Estimated by a model fitted to DFT

Cmc21 HfGeTe4(010) on Pm-3m KMgH3(110) | ML-r²SCAN+rVV10 | work of separation (WoS) 0.49 J m-2
Zr(0001)/Y-ended YB₂(0001) stack | ML-r²SCAN+rVV10 (remark: this method has passed no lab check, and failed one on pairs that react) | interfacial cleavage energy 2.51 J m-2
trigonal Co₂AlSi₂(0001) grown on hexagonal MoC(10-10) | ML-r²SCAN+rVV10 | work of separation (WoS) 3.52 J m-2
monoclinic Pb₂O₃(10-1) grown on cubic KH(100) | ML-r²SCAN+rVV10 | work of separation (WoS) 0.72 J m-2